Estimated by a model fitted to DFT

Calculations on an orthorhombic PtGe2(101)/orthorhombic CaBr2(100) stack with ML-predicted r2SCAN+rVV10 (remark: this method failed a lab check: work of separation) yield a work of separation (WoS) of 0.2 J m-2.

Calculations on P6/mmm LaCu2(10-11) on I4/mmm ZrAl3(001) with ML-predicted r2SCAN+rVV10 yield a work of separation (WoS) of 2.6 J m-2.

With ML-predicted r2SCAN+rVV10, we obtain for a cubic TbHg(110)/hexagonal LaGa2(10-12) stack a work of separation (WoS) of 1.9 J m-2.

With ML-predicted r2SCAN+rVV10, we obtain for P63/mmc Cr2AlC(10-10) on I4/mcm CoSn2(100) a work of separation (WoS) of 1.8 J m-2.

Calculations on a tetragonal NbP(101)/hexagonal Y5Si3(10-10) stack with ML-predicted r2SCAN+rVV10 yield a work of separation (WoS) of 3 J m-2.

Calculations on a cubic Si(100)/rhombohedral KLaO2(0001) stack with ML-predicted r2SCAN+rVV10 yield a work of separation (WoS) of 0.6 J m-2.

With ML-predicted r2SCAN+rVV10, we obtain for P63/mmc Ru(10-10) on Fm-3m La(100) a work of separation (WoS) of 4 J m-2.

Calculations on an orthorhombic CrB4(001)/cubic Pb(100) stack with ML-predicted r2SCAN+rVV10 yield a work of separation (WoS) of 1.9 J m-2.

With ML-predicted r2SCAN+rVV10, we obtain for I4/mcm CuAl2(110) on I41/amd ScPO4(110) (remark: this method failed a lab check: work of separation) a work of separation (WoS) of 0.7 J m-2.

With ML-predicted r2SCAN+rVV10, we obtain for a cubic YPt3(111)/tetragonal BaCu2O2(100) stack (remark: this method failed a lab check: work of separation) a work of separation (WoS) of 1.8 J m-2.

Calculations on P-6m2 ZrTe(10-10) on P4/mmm TiAlN2(001) [rock salt (100)] with ML-predicted r2SCAN+rVV10 yield a work of separation (WoS) of 1.1 J m-2.

Calculations on Pm-3m Ti3AlN(110) on Fm-3m YH2(110) with ML-predicted r2SCAN+rVV10 yield a work of separation (WoS) of 2.3 J m-2.

With ML-predicted r2SCAN+rVV10, we obtain for a hexagonal Cr2AlC(0001)/cubic Ni3Si(100) stack a work of separation (WoS) of 5.7 J m-2.

Calculations on Li(110) on NbC(001) (rock salt structure) with ML-predicted r2SCAN+rVV10 (remark: this method has passed no lab check, and failed one on pairs that react) yield an interfacial cleavage energy of 1.7 J m-2.

With ML-predicted r2SCAN+rVV10, we obtain for C2/m TaSb2(001) on I4/mmm MoSi2(101) a work of separation (WoS) of 2.8 J m-2.

With ML-predicted r2SCAN+rVV10, we obtain for a hexagonal LaCu2(10-10)/hexagonal TaB2(10-12) stack a work of separation (WoS) of 3.1 J m-2.